Estimates for ideal, clean interfaces

| compound | method | work of separation [J/m²] |
|---|---|---|
| PtSn (10-10) on a HfC (100) substrate | ML-predicted r2SCAN+rVV10 | 1.33 |